Learned estimates of DFT results (not calculations).

* Ag2WO4 [Fd-3m]: ML-DFT-HSE06 effective hole mass 2.83 m_0
* LuTlS2 [No. 166]: ML-r2SCAN+rVV10 effective hole mass 0.34 m_0
* Ag3YPb2Na2O8 [No. 53]: ML-DFT-r2SCAN effective hole mass 1.60 m_0
* Na2NiSnO4 [R3]: ML-r2SCAN+U effective hole mass 7.7 m_0
* CrCs3Cl6 [No. 14]: ML-r2SCAN+U+rVV10 effective hole mass 15.6 m_0
* Li24ZnHg3Te16 [P42/nmc]: ML-r2SCAN+rVV10, without spin-orbit coupling, averaged at 300 K, over all directions avg. m_h* 0.75 m_0
* ZrHfLi2F12 [No. 1]: ML-r2SCAN+U effective hole mass 17.0 m_0
* Pt2PdNiO6 [No. 65]: ML-r2SCAN+U effective hole mass 1.42 m_0
* La2SrTe4 [No. 74]: ML-r2SCAN+rVV10 effective hole mass 0.86 m_0
* AsF3 [Ama2]: ML-r2SCAN+rVV10 effective hole mass 2.97 m_0
* Ag7CdZn2F13 [No. 12]: ML-DFT-r2SCAN effective hole mass 8.3 m_0
* Cs2CuZnBr6 [I41/amd]: ML-r2SCAN+rVV10 effective hole mass 1.21 m_0
* Sc5Er3O12 [No. 53]: ML-DFT-r2SCAN effective hole mass 3.5 m_0
* GdKSiSe4 [No. 4]: ML-r2SCAN+rVV10 effective hole mass 1.00 m_0
* RbC4O3TeF9 [No. 14]: ML-r2SCAN+rVV10 effective hole mass 14.4 m_0
* AlScSe3 [No. 62]: ML-r2SCAN+rVV10 effective hole mass 1.02 m_0
* TaRb4S4 [No. 137]: ML-r2SCAN+rVV10 effective hole mass 6.1 m_0
* Hg6GaAl2Na3S12 [No. 5]: ML-r2SCAN+rVV10 effective hole mass 1.48 m_0
* AuN4H12Br4 [No. 12]: ML-r2SCAN+rVV10 effective hole mass 3.12 m_0
* CaZn2As2O8 [No. 15]: ML-r2SCAN+U effective hole mass 6.9 m_0
* Mg2Sc3PbF15 [P-31m]: ML-DFT-r2SCAN effective hole mass 3.5 m_0
* MnMg2H7 [No. 102]: ML-DFT-r2SCAN effective hole mass 7.9 m_0
* Nb3SiSn2Bi3S18 [No. 2]: ML-DFT-r2SCAN effective hole mass 2.48 m_0
* VBaCsF6 [No. 156]: ML-r2SCAN+U effective hole mass 36 m_0